According to ML-r2SCAN with HSE06 band edges, Sn_i in orthorhombic La2SnO5 (space group Pmm2) (remark: further charges may be stable) has a transition level above valence band (+1/0) of 3.2 eV.

At the ML-r2SCAN+rVV10 with HSE06 band edges level, cubic CdF2(111) grown on orthorhombic Na3AgO2(001) shows a valence offset (film less substrate) of -4.7 eV.

According to an ML model of a dielectric-dependent hybrid+SOC, the junction between LaGa0.75Y0.25O3 and SrHf0.25Sn0.75O3, (001) orientation, at the in-plane lattice constant of GdScO3 (remark: this method failed a lab check) has a hole barrier from the first layer into the second of 0.7 eV.

According to ML-r2SCAN+U, the Pb–La antisite pair in orthorhombic Pb2LaTi3O9 (space group Cmmm) (charge: 0) has an energy to exchange two nearby atoms of 0.1 eV.